## Pb5Zr2Mo3O15 (Pmm2)
ML-HSE results
below-bandgap Fresnel reflectance: 0.190

## monoclinic ordered Sr0.5Ca0.5CdO2 (P21)
ML-r²SCAN shifted to the HSE06 gap results
V-number: 14.1

## triclinic SrTi6O13 (P-1)
ML-r²SCAN results
elastic anisotropy index Aᵁ: 0.93

## monoclinic Li2CaLaMgGaN4 (P21/m)
ML-HSE results
predicted minimum direct band gap: 2.81 eV

## rhombohedral PdCoO2(0001)/orthorhombic BaSiN2(010) interface
ML-r²SCAN+rVV10 results
shortest interatomic distance across the interface: 2.37 Å

## orthorhombic RhTa2Al8 (Immm)
ML-r²SCAN results
ε″ (interband, 3 eV): 19.2

## cubic NaF(100)/rhombohedral Al2O3(0001) interface
ML-r²SCAN+rVV10 results
interface dipole potential: -1.51 eV

## Ga2GeTe2 (P3m1)
ML-r²SCAN shifted to the HSE06 gap results
photovoltaic efficiency limit of a 0.5 μm film from direct optical transitions: 19.0 %

## trigonal Y6BeCuGe5Ir (P3)
ML-r²SCAN results
33 component of the elastic stiffness tensor in Voigt notation: 155 GPa

## tetragonal V3NiRu3 (I4/mmm)
ML-r²SCAN results
N(EF): 0.75 per eV per atom

## orthorhombic SrCa7Mg5 (Imm2)
ML-r²SCAN results
R(650 nm): 80.2 %

## monoclinic La3MnBi11W3O36 (C2/c)
ML-r²SCAN+U results
predicted dE_g^dir/d ln V: 1.87 eV